{"formula": "Ti2Mg3Th2PuO13", "sg": "P4/mmm", "case": "(211) facet, from the bulk band edges", "xc": "ML-HSE", "ionisation energy [eV]": 6.80}
{"formula": "Sn4HfO10", "sg": "P-1", "xc": "ML-HSE06 with spin-orbit coupling where it matters, averaged at 300 K, over all directions", "avg. mh* at the HSE06 level [m_0]": 1.83}
{"formula": "Bi3O2S2F", "sg": "I4mm", "case": "(100) facet", "xc": "ML-r²SCAN", "ionisation energy [eV]": 5.05}
{"formula": "ScNaO2", "sg": "P21/c", "xc": "ML-r²SCAN", "incompressibility [GPa]": 107}